# Properties predicted by machine learning for possibly hypothetical materials

With ML-r2SCAN with HSE06 band edges, we obtain for P on S's site in CuScS2 in P3m1 (in the growth that favours it most) (remark: further charges may be stable) a ΔH$_f$ (E$_F$ = E$_{VBM}$ + E$_g$/2) of 0.75 eV.

With ML-r2SCAN meta-GGA, we obtain for Mg$_2$Er deposited on 6H-SiC(0001) an interfacial energy of 0.95 J m-2.

Calculations on LaGaAl2Ge in I4mm with ML-r2SCAN meta-GGA yield a compression modulus of 76 GPa.

With ML-r2SCAN+rVV10, we obtain for monolayer BiOCl/PtTe an unrelaxed work of separation W$_{sep}$ of 0.23 J m-2.

With ML-r2SCAN meta-GGA, we obtain for largely disordered Al on amorphous ZrO2 with 2 O/nm² between them (remark: a learned potential made the glass) an unrelaxed work of separation of 2.92 J m-2.

Calculations on crystalline Hf$_3$TaN$_4$ on top of HfO$_2$ with ML-r2SCAN meta-GGA (remark: a learned potential made the glass; this method failed a lab check) yield an effective workfunction Φ$_{eff}$ of 4.36 eV.

Calculations on the Sb(0001)–Hf-terminated orthorhombic perovskite-type SrHfO$_3$(010) interface with ML-r2SCAN+rVV10 with HSE06 band edges yield a Schottky barrier Φ$_n$ of 3.36 eV.

With ML-r2SCAN meta-GGA, we obtain for a neutral $\mathrm{V_{Tl}}$ center in monoclinic BaTl$_2$Sb$_2$ in P2$_1$/c, #14 (thallium-rich environment) a ΔE$_f$ of 0.82 eV.

Calculations on Si vacancy in CdSiAs2 in I-42d with ML-r2SCAN+rVV10 with HSE06 band edges (remark: further charges may be stable) yield a (+/0) charge transition level above the VBM of 0.36 eV.

Calculations on amorphous SiO2/HfO2 with an oxide layer of 75% B and 25% Gd with ML-r2SCAN meta-GGA (remark: a learned potential made the glass; this method failed a lab check; the HfO2 is largely crystalline) yield a gate threshold voltage shift of -0.263 V.

With ML-r2SCAN meta-GGA, we obtain for orthorhombic Ba$_4$Sr$_3$Hg$_2$O$_9$ in C222$_1$, #20 a G-modulus of 31.3 GPa.

Calculations on a (001) slab of monoclinic Mg$_3$Mn$_2$N$_4$ in P2/m, #10 with ML-r2SCAN meta-GGA yield a surface energy per unit area of 0.98 J m-2.

With ML-r2SCAN meta-GGA, we obtain for tetragonal Au$_3$CaS$_4$ in I$\bar{4}$2m, #121 a G-modulus of 9.6 GPa.

With ML-r2SCAN with HSE06 band edges, we obtain for a $\mathrm{Pt_{Sr}}$ center in hexagonal RaSr$_2$Y$_6$O$_{12}$ in P$\bar{6}$, #174 (at the chemical potential limit most favorable to the defect) (remark: further charges may be stable) a ΔH$_f$ (E$_F$ = E$_{VBM}$ + E$_g$/2) of 1.95 eV.

Calculations on monoclinic Nd$_4$Bi$_2$Ru$_3$O$_{15}$ in C2, #5 with ML-r2SCAN+U+rVV10 yield a formation energy per atom of -2.34 eV per atom.

With ML-r2SCANh, we obtain for monoclinic CuBiO$_4$ in P2/c, #13 an ion-clamped dielectric constant of 10.7.

Calculations on a (010) slab of monoclinic Na$_{23}$Nb$_8$O$_{32}$ in Cm, #8 with ML-r2SCAN meta-GGA yield an ionisation energy of 4.26 eV.

Calculations on a MgGeP$_2$(001) (I$\bar{4}$2d)/Sb$_2$Se$_3$(100) (Pnma) stack with ML-r2SCAN+rVV10 with HSE06 band edges yield a VBO (MgGeP$_2$ relative to Sb$_2$Se$_3$) of 0.06 eV.

With ML-r2SCAN meta-GGA, we obtain for Ca$_3$Ir on top of HfO$_2$ (remark: a learned potential made the glass; this method failed a lab check) an effective workfunction Φ$_{eff}$ of 3.27 eV.

With ML-r2SCAN meta-GGA, we obtain for cubic Zr$_4$Sc$_{12}$As$_3$C$_6$ in Pm$\bar{3}$m, #221 (remark: without LO-TO splitting) a top zone-centre optical mode of 566 cm^-1.

With ML-r2SCAN meta-GGA, we obtain for amorphous Si45La30Al16Ti9 oxide (remark: a learned potential made the glass) a formation energy per atom of -3.25 eV per atom.

With ML-r2SCAN meta-GGA, we obtain for hexagonal Hf$_3$InB$_4$ in P$\bar{6}$m2, #187 (remark: without LO-TO splitting) a top zone-centre optical mode of 759 cm^-1.

With ML-r2SCAN meta-GGA, we obtain for hexagonal AgTiSe$_2$ in P6$_3$/mmc, #194 a G-modulus of 17.4 GPa.

Calculations on the (110) surface of Ho2CdS4 in Fd-3m with ML-r2SCAN+rVV10 yield a surface energy per unit area of 0.97 J m-2.

With ML-HSE06 hybrid DFT, we obtain for a (201) slab of tetragonal Cu$_3$ZnO$_4$ in P4$_2$/mmc, #131 (from the bulk band edges) an ionisation energy of 6.19 eV.

Calculations on trigonal TlHf$_2$ZrSe$_6$ in P$\bar{3}$1m, #162 with ML-r2SCAN+rVV10 yield an estimated VBM–CBM gap of 0.00 eV.

Calculations on Mo$_3$Os deposited on β-Ga$_2$O$_3$(001) with ML-r2SCAN meta-GGA yield an interfacial energy of 1.74 J m-2.

Calculations on K$_{0.5}$Ag$_{0.5}$NbO$_3$/AgTa$_{0.75}$Nb$_{0.25}$O$_3$ grown on YScO$_3$(001) with an ML model of a dielectric-dependent hybrid with spin–orbit coupling (remark: this method failed a lab check) yield a VBO (K$_{0.5}$Ag$_{0.5}$NbO$_3$ relative to AgTa$_{0.75}$Nb$_{0.25}$O$_3$) of -0.21 eV.

Calculations on CuPd(110) on SnO2-ended BaSnO3(001) (cubic perovskite structure) with ML-r2SCAN+rVV10 with HSE06 band edges yield a Schottky barrier Φ$_n$ of 0.35 eV.

With ML-r2SCAN meta-GGA, we obtain for Nb$_3$Al on top of HfO$_2$ (remark: a learned potential made the glass) an unrelaxed work of separation of 2.47 J m-2.

Calculations on BeO in contact with 3C-SiC with ML-r2SCAN with hybrid band edges (remark: a learned potential made the glass; this method failed a lab check) yield a conduction band offset (CBO, BeO relative to 3C-SiC) of 4.11 eV.

Calculations on a $\mathrm{Al_{Zn}}$ center in trigonal Zn$_2$SeS in P3m1, #156 with ML-r2SCAN with HSE06 band edges (remark: further charges may be stable) yield a (+/0) charge transition level above the VBM of 2.62 eV.